Machine-learning estimates for materials that may not exist:

TiAl(101) coating on litharge-structured SnO(001) by ML-r2SCAN+rVV10 (remark: this method failed a lab check) -> work of separation 1.09 J/m²
Sn(100) on Si3N4(0001) (α-silicon nitride structure) by ML-r2SCAN+rVV10 (remark: this method failed a lab check) -> work of separation 0.92 J/m²